ML-r2SCAN gives trigonal ZrV₅As₂C₂ (No. 156) a resistivity ρ at 300 K of 59 uOhm cm.
ML-r2SCAN predicts that a (11-1)-oriented triclinic YPdAs surface (No. 2) has a surface energy σ of 1.09 J/m².
ML-r2SCAN+rVV10 with HSE06 band edges gives Cu₂ZnSiS₄(110) on top of CdTe(110) a hole barrier from the film into the substrate of -0.01 eV.
ML-r2SCAN gives triclinic LaGdNb₄N₂O₁₀ (No. 2) an electron effective mass of 2.59 mₑ.
ML-r2SCAN on a learned potential's paths predicts that Cu hopping between interstitial positions in orthorhombic Cu₂MgSiTe₄ (No. 31) (ion charge: 1, path: the easiest) has an activation energy for migration of 0.21 eV.
ML-RPBE predicts that a (101)-oriented orthorhombic CaAg₂HfO₄ surface (No. 57) has a N adsorption energy (RPBE) of 2.57 eV.
ML-r2SCAN with HSE06 band edges predicts that Nd substituting for Ca (NdCa) in monoclinic Ca₂Ta₂O₇ (No. 12) (in the growth regime where the defect forms most readily) (remark: further charges may be stable) has a defect formation energy with EF halfway between the VBM and CBM of -0.96 eV.
ML-r2SCAN+rVV10 gives Immm Li2PdO2(001) on Fm-3m HfB12(100) (remark: this method failed a lab check) a work of interfacial separation of 2.17 J/m².